Estimated by a model fitted to DFT

We ran ML-estimated r²SCAN+rVV10 on a Sm (0001) (P6_3/mmc)/SrAl4O7 (100) (C2/c) stack (remark: this method failed a lab check: work of separation) and found that its ideal work of separation is 1.27 J m⁻². When a ZrGe (001) (Pnma)/Sn (101) (I4_1/amd) stack is calculated with ML-estimated r²SCAN+rVV10, the ideal work of separation is 1.59 J m⁻². We ran ML-estimated r²SCAN+rVV10 on P4/mbm V3B2(100) on Pm-3m HoHg(100) and found that its ideal work of separation is 3.64 J m⁻². When a NiS (11-20) (R3m)/MoO2 (101) (P4_2/mnm) stack is calculated with ML-estimated r²SCAN+rVV10, the ideal work of separation is 1.11 J m⁻². We ran ML-estimated r²SCAN+rVV10 on a HfZrO4 (001) (P-1) [baddeleyite (001)]/KPrO2 (10-14) (R-3m) stack and found that its ideal work of separation is 1.44 J m⁻². We ran ML-estimated r²SCAN+rVV10 on a Hf2S (10-12) (P6_3/mmc)/CaF2 (111) (Fm-3m) stack (remark: this method failed a lab check: work of separation) and found that its ideal work of separation is 0.9 J m⁻². We ran ML-estimated r²SCAN+rVV10 on a NaCl (110) (Fm-3m)/Cu3TaSe4 (110) (P-43m) stack and found that its ideal work of separation is 0.58 J m⁻². We ran ML-estimated r²SCAN+rVV10 on a ScSi (111) (Cmcm)/Au (110) (Fm-3m) stack and found that its ideal work of separation is 2.54 J m⁻². When a WN (0001) (P-6m2)/TbAs (100) (Fm-3m) stack is calculated with ML-estimated r²SCAN+rVV10, the ideal work of separation is 3.05 J m⁻². When a HfRu (110) (Pm-3m)/Sm2O2S (01-11) (P-3m1) stack is calculated with ML-estimated r²SCAN+rVV10 (remark: this method failed a lab check: work of separation), the ideal work of separation is 2.09 J m⁻². We ran ML-estimated r²SCAN+rVV10 on I4/mmm TaNi2(001) on P63mc GaN(10-10) (remark: this method failed a lab check: work of separation) and found that its ideal work of separation is 2.79 J m⁻². When a Mo3B2 (110) (P4/mbm)/SrH2 (011) (Pnma) stack is calculated with ML-estimated r²SCAN+rVV10 (remark: this method failed a lab check: work of separation), the ideal work of separation is 1.88 J m⁻².